Estimated by a model fitted to DFT

{"compound": "tetragonal SrTiO3", "space_group": "I4/mcm", "system": "Si_Sr-Y_Ti complex", "method": "ML-predicted HSE06", "remark": "shallow levels aren't counted", "transition level below conduction band (+1/-1) [eV]": 0.32}
{"compound": "bixbyite In2O3", "system": "Ca at a site normally held by In directly beside the Mo_In substitutional defect", "method": "ML-estimated HSE06", "remark": "shallow levels aren't counted", "charge transition level (+2/+1) below the conduction band minimum [eV]": 0.58}
{"compound": "wurtzite GaN", "space_group": "P63mc", "system": "Li on Ga's site next to Nb on Ga's site", "method": "surrogate HSE06", "remark": "shallow levels aren't counted", "E_C − ε(+1/0) [eV]": 2.84}
{"compound": "monoclinic HfO2", "system": "B on Hf's site next to La on Hf's site", "method": "ML-HSE06", "remark": "shallow levels aren't counted", "transition level below conduction band (0/-1) [eV]": 4.24}